Estimates, from a fitted model

# ML-estimated E_g [electron-volts]; ML-estimated static dielectric constant
In3AsSe3: 1.25 12.4
GeB2O5: 6.29 5.4
Rb0.9K0.1Ge: 1.39 11.8
SrLa2ZnO5: 4.75 27.4
Cu1.95Zn1.02Ca0.08Sn0.96Se4: 1.06 12.4
Tm(SbS2)2: 1.33 37.9
LiNdGe0.08Ti0.92O4: 3.95 29.2
KHGeO3: 5.13 6.4